| formula | theory | work per unit area to rigidly separate the interface [J/m²] |
|---|---|---|
| single-layer PtSe2 in contact with Nb2CS2 | ML-r2SCAN+rVV10 | 0.31 |
| monolayer antimonene on CoSi2(110) | ML-r2SCAN+rVV10 | 1.36 |
| single-layer SnO in contact with Ti(10-11) | ML-r2SCAN+rVV10 | 1.94 |
| monolayer Bi2Se3 on Pd(111) | ML-r2SCAN+rVV10 | 1.56 |
| single-layer GaTe in contact with NbN(100) | ML-r2SCAN+rVV10 | 0.86 |
| monolayer WSe2 on 1T-TaS2 | ML-r2SCAN+rVV10 | 0.33 |
| single-layer α-In2Se3 (octahedral In down) in contact with Ru(10-11) | ML-r2SCAN+rVV10 | 3.69 |
| monolayer antimonene on HfSiS | ML-r2SCAN+rVV10 | 0.28 |
| single-layer ZrSe2 in contact with As(0001) | ML-r2SCAN+rVV10 | 0.30 |
| single-layer h-BN in contact with NbN(100) | ML-r2SCAN+rVV10 | 0.54 |
| single-layer PtS2 in contact with Al(110) | ML-r2SCAN+rVV10 | 1.01 |
| monolayer MoTe2 on Ga(010) | ML-r2SCAN+rVV10 | 0.64 |
| single-layer PdS2 in contact with IrTe2 | ML-r2SCAN+rVV10 | 0.31 |
| single-layer ZrNCl in contact with Ir(111) | ML-r2SCAN+rVV10 | 0.38 |
| single-layer MoSe2 in contact with Pt(111) | ML-r2SCAN+rVV10 | 1.09 |
| monolayer WSSe (Se side down) on Y(0001) | ML-r2SCAN+rVV10 | 1.45 |
| monolayer BiOCl on Au(110) | ML-r2SCAN+rVV10 | 0.44 |
| single-layer GeS in contact with Pt(100) | ML-r2SCAN+rVV10 | 3.13 |
| single-layer GaSe in contact with Ru(10-10) | ML-r2SCAN+rVV10 | 1.25 |
| single-layer PtS2 in contact with Pd(111) | ML-r2SCAN+rVV10 | 1.75 |
| single-layer Sb2Te3 in contact with Re(10-10) | ML-r2SCAN+rVV10 | 3.46 |
| single-layer WSSe (S side down) in contact with Ti2CCl2 | ML-r2SCAN+rVV10 | 0.29 |
| single-layer PbI2 in contact with Y(10-10) | ML-r2SCAN+rVV10 | 3.29 |
| single-layer PdS2 in contact with Cu(100) | ML-r2SCAN+rVV10 | 1.33 |